Properties predicted by machine learning for real and hypothetical materials (not first-principles results).

ML-HSE06 + SOC predicts that Al0.1875Ga0.8125Sb/In0.25Ga0.75Sb on InAs(001) has an estimated band gap E<sub>g</sub> of In<sub>0.25</sub>Ga<sub>0.75</sub>Sb of 0.407 eV.
ML-HSE06 + SOC predicts that the junction between In<sub>0.75</sub>Ga<sub>0.25</sub>As<sub>0.75</sub>Sb<sub>0.25</sub> and Zn<sub>x</sub>Mg<sub>1−x</sub>Te (x = 0.3125), (001) orientation, at the in-plane lattice constant of AlSb has an estimated band gap E<sub>g</sub> of Zn<sub>0.3125</sub>Mg<sub>0.6875</sub>Te of 2.47 eV.
ML-HSE06 + SOC gives the junction between In<sub>0.1875</sub>Ga<sub>0.8125</sub>As<sub>0.8125</sub>P<sub>0.1875</sub> and InP<sub>1−x</sub>Sb<sub>x</sub> (x = 0.0625), (110) orientation, at the in-plane lattice constant of InP an estimated band gap E<sub>g</sub> of InP<sub>0.9375</sub>Sb<sub>0.0625</sub> of 1.13 eV.
ML-HSE06 + SOC gives GaP/Al0.5Ga0.5As on GaAs(001) an estimated band gap E<sub>g</sub> of Al<sub>0.5</sub>Ga<sub>0.5</sub>As of 1.96 eV.